Surrogate-model predictions

SrNbO<sub>3</sub>(100) on a Mg(0001) substrate
functional: surrogate r2SCAN+rVV10
work of separation: 1.1 J/m²

interface between Pt<sub>3</sub>Sn(111) and orthorhombic perovskite-structured LaScO<sub>3</sub>(001)
functional: surrogate r2SCAN+rVV10
remark: this method failed a lab check: a work of adhesion's change between two substrates
work of separation: 1.3 J/m²

Pnma TiSi(001) on P-62m Pd2Si(0001)
functional: surrogate r2SCAN+rVV10
work of separation: 3.1 J/m²

SrPd<sub>2</sub>(111) on a Ta<sub>2</sub>N(10-10) substrate
functional: surrogate r2SCAN+rVV10
work of separation: 2.6 J/m²

R-3m PtCoO2(0001) on Pa-3 MgTe2(100)
functional: surrogate r2SCAN+rVV10
remark: this method failed a lab check: work of separation
work of separation: 3 J/m²

P63/mmc Nb2AlC(10-10) on F-43m ScAuSn(110)
functional: surrogate r2SCAN+rVV10
remark: this method failed a lab check: work of separation
work of separation: 2.2 J/m²

Hf<sub>3</sub>AlN(010) on a V<sub>2</sub>GaC(0001) substrate
functional: surrogate r2SCAN+rVV10
work of separation: 4.3 J/m²

ThIr<sub>5</sub>(10-10) on a PdSi(011) substrate
functional: surrogate r2SCAN+rVV10
work of separation: 3.5 J/m²

BaSrTi<sub>2</sub>O<sub>6</sub>(100) [perovskite (110)] on a CdF<sub>2</sub>(110) substrate
functional: surrogate r2SCAN+rVV10
work of separation: 1.5 J/m²

orthorhombic perovskite LaCrO₃(001)/orthorhombic PtO₂(100)
functional: surrogate r2SCAN+rVV10
work of separation: 3.2 J/m²

NbPd<sub>3</sub>(001) on a TiIr<sub>3</sub>(110) substrate
functional: surrogate r2SCAN+rVV10
work of separation: 5.9 J/m²

Ag<sub>2</sub>O(110) on an AlGaAs<sub>2</sub>(112) [zincblende (110)] substrate
functional: surrogate r2SCAN+rVV10
work of separation: 2 J/m²

NiSi(001) on a ThNi<sub>2</sub>(10-10) substrate
functional: surrogate r2SCAN+rVV10
work of separation: 4.3 J/m²

TbMg(110) on a monoclinic MoO<sub>2</sub>(100) substrate
functional: surrogate r2SCAN+rVV10
work of separation: 3.4 J/m²

PdCoO<sub>2</sub>(01-12) on a CoSn<sub>2</sub>(110) substrate
functional: surrogate r2SCAN+rVV10
work of separation: 1.6 J/m²

P6/mmm NdGa2(10-12) on Pm-3m Ti3InN(100)
functional: surrogate r2SCAN+rVV10
work of separation: 2.7 J/m²

Ti<sub>2</sub>Se(100) on a CaAg(010) substrate
functional: surrogate r2SCAN+rVV10
work of separation: 1.5 J/m²

Fm-3m BaF2(111) on P-3m1 SrMg2As2(0001)
functional: surrogate r2SCAN+rVV10
work of separation: 1.2 J/m²

ZrH<sub>2</sub>(101) on a CaSO<sub>4</sub>(001) substrate
functional: surrogate r2SCAN+rVV10
remark: this method failed a lab check: work of separation
work of separation: 0.4 J/m²

Lu(10-11) on a TaAs(103) substrate
functional: surrogate r2SCAN+rVV10
work of separation: 3.1 J/m²

NbSi<sub>2</sub>(0001) on a hexagonal C(0001) substrate
functional: surrogate r2SCAN+rVV10
work of separation: 0.4 J/m²

V<sub>3</sub>Sn(100) on a Nb<sub>3</sub>Ge(100) substrate
functional: surrogate r2SCAN+rVV10
work of separation: 4.7 J/m²

I4/mmm In(101) on R32 Ni3S2(21-31)
functional: surrogate r2SCAN+rVV10
work of separation: 1 J/m²

Ti<sub>3</sub>O(0001) on a TlI(010) substrate
functional: surrogate r2SCAN+rVV10
remark: this method failed a lab check: work of separation
work of separation: 1.4 J/m²